Predictions of a model fitted to DFT for real and hypothetical materials (not first-principles results):

When O on the As site (OAs) in ZnBeSi2As4 (space group No. 82) (in the growth environment that most promotes this defect) is calculated with ML-r2SCAN with HSE06 band edges (remark: further charges may be stable), the defect formation energy of the -1 charge state for EF at the valence band edge is 4.3 eV.
We ran ML-r2SCAN+rVV10 with HSE06 band edges on N on the Se site (NSe) in ordered W0.5Mo0.5Se2 (space group No. 187) (in the growth environment that most promotes this defect) (remark: further charges may be stable) and found that its defect formation energy of the -1 charge state for EF at the valence band edge is 1.8 eV.
When Tm on the In site (TmIn) in In2BaSe4 (space group No. 70) (in the growth environment that most promotes this defect) is calculated with ML-r2SCAN+rVV10 with HSE06 band edges (remark: further charges may be stable), the defect formation energy of the -1 charge state for EF at the valence band edge is 3.9 eV.
When In on Ge's site in Be2GeSiSb4 (space group I-4) (in the growth that favours it most) is calculated with ML-r2SCAN with HSE06 band edges (remark: further charges may be stable), the defect formation energy of the -1 charge state for EF at the valence band edge is 0.6 eV.
When S on the Ga site (SGa) in LiGaS2 (lithium thiogallate) (space group No. 33) (in the growth environment that most promotes this defect) is calculated with ML-r2SCAN with HSE06 band edges (remark: further charges may be stable), the defect formation energy of the -1 charge state for EF at the valence band edge is 4.4 eV.
We ran ML-r2SCAN with HSE06 band edges on N on the O site (NO) in SrB2O4 (strontium metaborate) (space group No. 4) (in the growth environment that most promotes this defect) (remark: further charges may be stable) and found that its defect formation energy of the -1 charge state for EF at the valence band edge is 5.1 eV.
When N on the Se site (NSe) in RhAsSe (space group No. 198) (in the growth environment that most promotes this defect) is calculated with ML-r2SCAN with HSE06 band edges (remark: further charges may be stable), the defect formation energy of the -1 charge state for EF at the valence band edge is 4.3 eV.
We ran ML-r2SCAN with HSE06 band edges on V on Li's site in Li2CN2 (space group I4/mmm) (in the growth that favours it most) (remark: further charges may be stable) and found that its defect formation energy of the -1 charge state for EF at the valence band edge is 8.4 eV.
We ran ML-r2SCAN with HSE06 band edges on Ni on the vanadium site (Ni_V) in VCuO3 (space group No. 148) (in the growth environment that most promotes this defect) (remark: further charges may be stable) and found that its defect formation energy of the -1 charge state for EF at the valence band edge is 2.6 eV.
When a H interstitial (H_i) in PtHfGe (space group No. 216) (in the growth environment that most promotes this defect) is calculated with ML-r2SCAN with HSE06 band edges (remark: further charges may be stable), the defect formation energy of the -1 charge state for EF at the valence band edge is 2.9 eV.
When a H interstitial (H_i) in ordered Hg0.125Cd0.875Te (space group No. 216) (in the growth environment that most promotes this defect) is calculated with ML-r2SCAN+rVV10 with HSE06 band edges (remark: further charges may be stable), the defect formation energy of the -1 charge state for EF at the valence band edge is 3.2 eV.
We ran ML-r2SCAN with HSE06 band edges on Li on the Be site (LiBe) in BeZn3Se4 (space group No. 121) (in the growth environment that most promotes this defect) (remark: further charges may be stable) and found that its defect formation energy of the -1 charge state for EF at the valence band edge is 1.3 eV.
When S on the As site (SAs) in ordered In0.2Al0.8As (space group No. 20) (in the growth environment that most promotes this defect) is calculated with ML-r2SCAN+rVV10 with HSE06 band edges (remark: further charges may be stable), the defect formation energy of the -1 charge state for EF at the valence band edge is 3.4 eV.
When a H interstitial (H_i) in ordered Si1.5Ge1.5N4 (space group No. 44) (in the growth environment that most promotes this defect) is calculated with ML-r2SCAN with HSE06 band edges (remark: further charges may be stable), the defect formation energy of the -1 charge state for EF at the valence band edge is 5.3 eV.
When an In vacancy defect (VIn) in InMg2AgS4 (space group No. 31) (in the growth environment that most promotes this defect) is calculated with ML-r2SCAN with HSE06 band edges (remark: further charges may be stable), the defect formation energy of the -1 charge state for EF at the valence band edge is 4.5 eV.
We ran ML-r2SCAN with HSE06 band edges on a Li vacancy defect (VLi) in Li2P3 (space group No. 12) (in the growth environment that most promotes this defect) (remark: further charges may be stable) and found that its defect formation energy of the -1 charge state for EF at the valence band edge is 1.2 eV.
We ran ML-r2SCAN with HSE06 band edges on a H interstitial (H_i) in Al2Ca3As4 (space group No. 15) (in the growth environment that most promotes this defect) (remark: further charges may be stable) and found that its defect formation energy of the -1 charge state for EF at the valence band edge is 2.0 eV.
We ran ML-r2SCAN with HSE06 band edges on Al on the Si site (AlSi) in ZnSiAsP (space group No. 9) (in the growth environment that most promotes this defect) (remark: further charges may be stable) and found that its defect formation energy of the -1 charge state for EF at the valence band edge is 0.8 eV.
We ran ML-r2SCAN with HSE06 band edges on Cu vacancy in BaCu2Te2 (space group Pnma) (in the growth that favours it most) (remark: further charges may be stable) and found that its defect formation energy of the -1 charge state for EF at the valence band edge is 0.2 eV.
We ran ML-r2SCAN with HSE06 band edges on Li on the Sr site (LiSr) in calcium ferrite-type strontium indate (in the growth environment that most promotes this defect) (remark: further charges may be stable) and found that its defect formation energy of the -1 charge state for EF at the valence band edge is 2.9 eV.
When Mg on the Ga site (MgGa) in Ga2CuAsSe2 (space group No. 119) (in the growth environment that most promotes this defect) is calculated with ML-r2SCAN with HSE06 band edges (remark: further charges may be stable), the defect formation energy of the -1 charge state for EF at the valence band edge is 1.2 eV.
When a Lu vacancy defect (VLu) in Lu3GaTe6 (space group No. 160) (in the growth environment that most promotes this defect) is calculated with ML-r2SCAN+rVV10 with HSE06 band edges (remark: further charges may be stable), the defect formation energy of the -1 charge state for EF at the valence band edge is 1.9 eV.
We ran ML-r2SCAN with HSE06 band edges on N on the O site (NO) in In2BaO4 (space group No. 11) (in the growth environment that most promotes this defect) (remark: further charges may be stable) and found that its defect formation energy of the -1 charge state for EF at the valence band edge is 4.8 eV.
When a H interstitial (H_i) in In2Sr2O5 (space group No. 46) (in the growth environment that most promotes this defect) is calculated with ML-r2SCAN with HSE06 band edges (remark: further charges may be stable), the defect formation energy of the -1 charge state for EF at the valence band edge is 3.6 eV.